Surrogate-model predictions

{"compound": "cubic TbHg (100)/cubic Al (111)", "method": "surrogate r²SCAN+rVV10", "W_sep [J/m2]": 2.3}
{"compound": "Fm-3m Co2FeGa(100) on Fm-3m TbN(100)", "method": "surrogate r²SCAN+rVV10", "remark": "this method failed a lab check: work of separation", "W_sep [J/m2]": 2.74}